Estimated by a model fitted to DFT

estimated r²SCAN+rVV10 gives P6₃/mmc Ru(101̄0) on P6₃/mmc MoS₂(0001) (remark: this method failed a lab check: work of separation) a work of separation of 1.75 J/m².
estimated r²SCAN+rVV10 predicts that Fm3̄m ZrN(100) on P4̄m2 InGaSb₂(001) [zincblende (100)] (remark: this method failed a lab check: work of separation) has a work of separation of 1.39 J/m².
estimated r²SCAN+rVV10 predicts that Fm3̄m LaSe(100) on P6₃/mmc C(0001) has a work of separation of 0.52 J/m².
estimated r²SCAN+rVV10 predicts that P4/mmm TaRu(101) on I4/mmm Sr₄As₂O(101) (remark: this method failed a lab check: work of separation) has a work of separation of 1.77 J/m².
estimated r²SCAN+rVV10 gives I4/mmm In(110) on I4/mmm NbPd3(101) a work of separation of 3.11 J/m².
estimated r²SCAN+rVV10 predicts that R3̄c AlF₃(0001) on Fm3̄m Rb₂S(111) has a work of separation of 0.38 J/m².
estimated r²SCAN+rVV10 gives I4̄2d AgGaSe₂(110) on I4/mcm KN₃(112) a work of separation of 0.33 J/m².
estimated r²SCAN+rVV10 predicts that Fm3̄m YH₂(111) on P6/mmm NbB₂(101̄1) has a work of separation of 2.01 J/m².
estimated r²SCAN+rVV10 predicts that I4/mmm TaNi2(001) on P3m1 CuScS2(11-20) (remark: this method failed a lab check: work of separation) has a work of separation of 2.18 J/m².
estimated r²SCAN+rVV10 gives Cmcm NiB(110) on Imma BaAg₂(112) a work of separation of 2.21 J/m².
estimated r²SCAN+rVV10 gives P2₁/c Pt₅Se₄(001) on Pn3̄m Ag₂O(110) (remark: this method failed a lab check: work of separation) a work of separation of 1.4 J/m².
estimated r²SCAN+rVV10 gives Fm3̄m Yb(110) on Fm3̄m HfB₁₂(110) a work of separation of 3.77 J/m².